Estimates, from a fitted model

# ML-estimated refractive index; ML-estimated Vickers hardness H_V [GPa]; ML-estimated band gap [electron-volts]; ML-estimated compression modulus [gigapascals]; ML-estimated enthalpy of formation from the elements [eV/atom]
CaCS3 2.11 1.38 3.60 36.5 -0.98
Mg3Mn2O6 2.00 8.7 2.29 150 -2.60
Cs3Na3Al2Ir2F20 1.47 3.52 2.30 33.9 -2.88
Na2Sr2(SO4)3 1.56 2.30 7.45 49.7 -2.30
cubic Br10Eu3Rb (Fm-3m, #225) 1.90 0.87 2.36 20.4 -2.03
ZnH8N2Cl4 1.61 0.78 5.72 18.3 -0.80
Sn2Cl 3.14 0.80 1.24 30.8 -0.55
La2AlInO6 2.08 8.5 4.65 163 -3.28
Ca3AlScO6 1.86 8.8 5.75 128 -3.50
Pr2ErTa3O12 2.11 6.3 4.51 163 -3.51
La4Zr3O12 2.10 8.9 5.06 156 -3.86
KAlH24Se2O20 1.48 0.76 5.78 21.4 -1.17
NaGdSi2P4O16 1.60 8.3 7.08 84 -2.92
Cs3LiFeCl6 1.64 0.96 3.31 18.6 -1.96
BaCu2(PO4)2 1.74 5.0 2.66 55 -2.30
monoclinic RbAlSe2 (C2/c, #15) 2.00 0.97 3.50 18.8 -1.37
triclinic As2N4TeO14 (P-1, #2) 1.73 2.07 3.47 17.8 -0.57
MgIrO3 2.08 12.7 0.50 192 -1.74
KSc(SiO3)2 1.67 9.0 6.57 91 -3.27
Co0.33Zn0.67Fe2O4 2.33 8.8 1.84 182 -1.71
Li9InP4 2.73 4.26 1.94 37.9 -0.74
Rb3AsO4 1.58 1.42 4.89 33.9 -1.96
Yb2Ru2S7 3.26 5.4 0.75 95 -1.21
TlAlS2 2.51 1.16 2.74 33.2 -1.02